formula, space group, theory, absolute hydrostatic piezoelectric constant dh [pC/N]
monoclinic Ag2CdGeS4, Pc, ML-r²SCAN, 0.9
orthorhombic Ag2ZnSiTe3S, I222, ML-r²SCAN, 0.5
tetragonal Ag2CdSiS4, I-42m, ML-r²SCAN, 0.0
monoclinic LuBiO3 (lutetium bismuth oxide), Cm, ML-r2SCAN and HSE06, 20.2
orthorhombic K2Al3O4F3, Pma2, ML-r²SCAN, 1.0
monoclinic Mg2AsPO7, Cm, ML-r²SCAN, 3.9
tetragonal CuSeTeO6, P4_2nm, ML-r2SCAN+U and HSE06, 1.8
monoclinic SrMgZn2S2O2, P2_1, ML-r²SCAN, 1.5